Predictions of a model fitted to DFT for real and hypothetical materials (not first-principles results)

When BrLiMoO3 (space group #12) is calculated with ML-r2SCANh, the static permittivity is 8. We ran ML-r2SCAN+rVV10 on Ag2Cl4Hg (space group #111) and found that its static permittivity is 9.